Surrogate-model predictions

surrogate r2SCAN+rVV10 run on Hf2Si(101) covered by tetragonal MoO2(100) finished: work per unit area to separate the interface into two free surfaces = 3.5 J m-2